Predictions of a model fitted to DFT for materials that may not exist (not calculations):

We ran ML-r2SCAN+rVV10 on C12H6Cl2Mg2P2 in P2_1/c, monoclinic and found that its cohesive energy is 5.21 eV/atom.
We ran ML-r2SCAN+U on Ba2LaTeO6 in P21212 and found that its isochoric specific heat at 298 K is 0.340 J/(g K).
When distrontium silicide in Pnma, orthorhombic (300 K) is calculated with ML-r2SCAN meta-GGA, the lattice thermal conductivity (c) is 1.45 W/(m K).
When Ra10La2Y4Sb3N8 in C2/c, monoclinic is calculated with ML-r2SCAN+rVV10, the interband ε2 (1.25 eV) is 4.31.
We ran ML-r2SCAN meta-GGA on SrCu3As2 (strontium copper arsenide) in C2/m, monoclinic and found that its absorption of a small sphere in water (400 to 700 nm) is 12.9 μm²/μm³.
When the Zr-Ni-Ru compound ZrNiRu in I4mm, tetragonal is calculated with ML-r2SCAN meta-GGA, the universal anisotropy index is 0.45.
We ran ML-r2SCAN meta-GGA on InGaO3 (indium gallium oxide) in Pnma, orthorhombic (300 K) and found that its lattice thermal conductivity is 5.4 W/(m K).
We ran ML-r2SCAN+rVV10 on Fe2Zn3Sb4 (iron zinc antimonide) in P2_1, monoclinic and found that its volume is 20.7 Å³ per atom.
We ran ML-r2SCAN meta-GGA on Sr6BiIn(BO3)6 in R-3, rhombohedral and found that its strongest infrared line is 1189 cm-1.
When the Ba-Mo compound Ba5Mo9 in R-3m, rhombohedral is calculated with ML-r2SCAN meta-GGA, the elastic constant (C13) is 23 GPa.
We ran ML-r2SCAN meta-GGA on Ni2Ag4ICl7 in P3m1, trigonal and found that its distance to the next valence band is 0.006 eV.
When FeNi3Si4 (iron nickel silicide) in R3, rhombohedral is calculated with ML-r2SCAN meta-GGA, the spin polarisation at Fermi level is -1 %.
We ran ML-r2SCAN meta-GGA on Ba2Cu6AuAs in C2/m and found that its reflectance (650 nm) is 54.2 %.
When Li2CdSnS4 (lithium cadmium tin sulfide) in I-42m, tetragonal is calculated with ML-DD-r2SCANH with spin-orbit coupling, the excess of the least direct gap over the band gap by DD-r2SCANH is 0.000 eV.
When a neutral Ho vacancy (V(Ho)) in holmium dititanate in Pnma, orthorhombic (Ho-rich conditions) is calculated with ML-r2SCAN meta-GGA, the unrelaxed formation energy is 16.5 eV.
When Ca3TlN3 (calcium thallium nitride) in Cmcm, orthorhombic is calculated with ML-r2SCAN meta-GGA, the isochoric specific heat at 298 K is 0.402 J/(g K).
We ran ML-r2SCAN meta-GGA on the Sr-Ca compound Sr2Ca5 in R-3m, rhombohedral and found that its states at Fermi level is 1.17 per eV per atom.
We ran ML-r2SCAN+rVV10 on ordered SiTe0.5Se0.5 in Pm, monoclinic and found that its interband ε2 (0.5 eV) is 3.38.
When Ca2Pd3Pt2Rh in Pnnn is calculated with ML-r2SCAN meta-GGA, the elastic constant (C13) is 101 GPa.
When Pt4Pd3Bi in Pmma is calculated with ML-r2SCAN meta-GGA, the wavelength (dip in reflectance) is 486 nm.
We ran ML-HSE06 hybrid DFT on the (110) surface of MgGa2GeP4 in I-42m (from the bulk band edges) and found that its electron affinity is 3.65 eV.
When K2Ag2PdO4 (potassium silver palladium oxide) in P2_1/c, monoclinic is calculated with ML-r2SCAN meta-GGA, the net moment is 0.000 μB per atom.
When Zr3AgC (zirconium silver carbide) in Cmcm, orthorhombic is calculated with ML-r2SCAN meta-GGA, the cohesive energy with spin-orbit coupling is 5.97 eV/atom.
When GeZnF6 in R-3m, rhombohedral is calculated with ML-r2SCAN meta-GGA, the predicted least direct gap is 5.30 eV.
We ran ML-r2SCAN meta-GGA on Ce2TiCu6O12 in P1 and found that its largest atomic moment is 0.61 μB.
We ran ML-HSE06 hybrid DFT on silver metagermanate in Cmc2_1, orthorhombic and found that its predicted least direct gap is 1.55 eV.
When Si16H11F3O in P-1, triclinic is calculated with ML-r2SCAN + spin-orbit coupling, the valence spin splitting is 0.00 meV.
We ran ML-r2SCAN+rVV10 shifted to the HSE06 gap on Li2AgYBr6 (lithium silver yttrium bromide) in C2, monoclinic and found that its refractive index at 589 nm (along c) is 1.94.
We ran ML-r2SCAN meta-GGA on YMn2Pd4PtC3 in Cmmm, orthorhombic and found that its largest spin moment within a sphere is 3.40 μB.
We ran ML-r2SCAN meta-GGA on Ti3Nb3SnSi2 in P-62m and found that its universal anisotropy index is 0.255.
We ran ML-r2SCAN meta-GGA on Mn2Sn3Ge3O16 in P-1, triclinic and found that its Young's modulus is 294 GPa.
We ran ML-r2SCAN+rVV10 and r2SCAN on SrAcAgTe3 (strontium actinium silver telluride) in Cmcm, orthorhombic and found that its electron polaron mass is 0.82 m_e.